| crystal | symmetry | case | theory | remark | result |
|---|---|---|---|---|---|
| hexagonal tantalum disilicide (10-10)/hexagonal molybdenum diselenide (0001) stack | - | - | ML-r2SCAN+rVV10 | this method failed a lab check | work of separation W_sep 1.0 J m-2 |
| BaAl3H2W3O13 | P2/m | - | ML-HSE06 | - | predicted bandgap energy 1.6 eV |
| tetragonal K2MgH4(001)/cubic NbRuSb(110) stack | - | - | ML-r2SCAN+rVV10 | this method failed a lab check | work of separation W_sep 0.8 J m-2 |
| glassy tantalum titanium silicon oxide (Ta0.6Ti0.22Si0.18O2.3) | - | - | ML-r2SCAN with HSE06's shift | a learned potential made the glass; this method failed a lab check | predicted E_g (Tauc) 4.5 eV |
| 6H SiC(0001)B on Fd-3m Bi2Ir2O7(100) | - | - | ML-r2SCAN+rVV10 | this method failed a lab check | work of separation W_sep 3.7 J m-2 |
| Sr2TeF8 | Cm | - | ML-HSE06 | - | predicted bandgap energy 6.1 eV |
| intermetallic La3Zn3In2 | Cmcm | (100) slab | ML-r²SCAN | - | E_ad of O using r²SCAN -2.9 eV |
| Ca2CrO5 (calcium chromium oxide) | Cmcm | (011) slab, from the bulk band edges | ML-HSE06 | - | ionization potential 6.5 eV |
| Sn2O(SO4) | P-421c | F on O's site, in the growth that favours it most | ML-r2SCAN with HSE06 band edges | further charges may be stable | defect formation enthalpy with the Fermi energy at midgap 0.7 eV |
| a-ZrO2 covered by largely disordered Ni3Ti | - | - | ML-r²SCAN | a learned potential made the glass | ideal work of separation with unrelaxed surfaces 3.7 J m-2 |
| BaNiN3 | C2/m | - | ML-r2SCAN, quasi-harmonic to first order | - | α_V/3 at 300 K (r2SCAN) 15 ppm/°C |
| PbHgSe (lead mercury selenide) | Cmme | - | ML-r2SCAN+rVV10 | - | heat of formation -0.3 eV atom⁻¹ |